Surrogate-model predictions for known or invented materials.

Task: estimate the ML-r²SCAN+rVV10 result for CsThBiS<sub>4</sub> in Cmmm.
Answer: hole density-of-states effective mass 1.97 m_0

Task: estimate the ML-r²SCAN result for Rb<sub>2</sub>CdO<sub>2</sub> in Pbcn.
Answer: hole density-of-states effective mass 9.9 m_0

Task: estimate the ML-r²SCAN+rVV10 result for CsAuS in Cmcm.
Answer: hole density-of-states effective mass 1.13 m_0

Task: estimate the ML-r²SCAN+rVV10 result for KHo<sub>2</sub>Ag<sub>3</sub>Te<sub>5</sub> in Cmcm.
Answer: hole density-of-states effective mass 0.47 m_0

Q: What does ML-r²SCAN+U give for Mg<sub>2</sub>V<sub>5</sub>O<sub>12</sub> in P2/c?
A: The hole density-of-states effective mass is 9.6 m_0.

Q: What does ML-r²SCAN+rVV10 give for KTlHfTe<sub>3</sub> in P2<sub>1</sub>/m?
A: The hole density-of-states effective mass is 0.89 m_0.

Task: estimate the ML-r²SCAN result for Rb<sub>2</sub>PdAuO<sub>4</sub> in Amm2.
Answer: hole density-of-states effective mass 9.7 m_0

Task: estimate the ML-r²SCAN result for Hg4OF6 in P63mc.
Answer: hole density-of-states effective mass 9.1 m_0

Q: What does ML-r²SCAN+rVV10 give for CsSPo<sub>2</sub> in R-3m?
A: The hole density-of-states effective mass is 2.50 m_0.

Task: estimate the ML-r²SCAN result for As<sub>2</sub>CuAl<sub>4</sub>Mo<sub>4</sub>O<sub>16</sub> in Iba2.
Answer: hole density-of-states effective mass 7.2 m_0

Q: What does ML-r²SCAN+rVV10 give for ordered PtSnTe<sub>0.75</sub>S<sub>0.25</sub> in R3?
A: The hole density-of-states effective mass is 0.88 m_0.

Q: What does ML-r²SCAN give for ZnPTeO5F in P21?
A: The hole density-of-states effective mass is 6.3 m_0.